Values estimated by a neural network for materials that may not exist (not calculations)

[ML-HSE06] FeAl2Te4 in #82, substitutional Mg impurity at the Al site (remark: further charges may be stable): acceptor ionization energy (0/1-) = 0.21 eV
[ML-r2SCAN] Ga2Fe3Ni3B2 in #221: incompressibility = 176 GPa
[ML-r²SCANh] Mg2CaWO6 in #59: ion-clamped dielectric constant = 3.82
[ML-r2SCAN] Sr2Sc in #123: ΔEf = 0.16 eV atom⁻¹
[ML-r²SCAN+rVV10] a-W15Te50Se35 (at.%) (remark: a learned potential made the glass): formation energy per atom = -0.09 eV atom⁻¹
[ML-r²SCAN with HSE06's shift] a-(SiO2)0.526(ZrO2)0.297(Al2O3)0.143(TiO2)0.034 (remark: a learned potential made the glass; this method failed a lab check): estimated optical band gap Eg from the Tauc plot = 5.18 eV
[ML-r²SCAN+rVV10 with HSE06 band edges] Rh(111) deposited on paratellurite-structured TeO2(100): Schottky barrier Φn = 2.10 eV
[ML-r2SCAN] RbNbN2 in #122, neutral vacancy on the N sublattice, N-rich: ΔEf = 3.75 eV
[ML-r2SCAN] CaPd4In2 in #139, neutral vacancy on the Pd sublattice, Pd-rich: ΔEf = 1.05 eV
[ML-r²SCAN+rVV10 with HSE06 band edges] HgCdTe2(100) (P-4m2) [zincblende (110)] with a Ti2Se(010) (Pnnm) overlayer (remark: this method failed a lab check): Schottky barrier Φn = -0.41 eV
[ML-r2SCAN] MnCo2Pt9 in #123: estimated electronic band gap = 0.00 eV
[ML-r²SCAN+rVV10] TaCu9Se8S2 in #65: average linear thermal expansivity at T = 300 K = 11.1 ×10⁻⁶ K⁻¹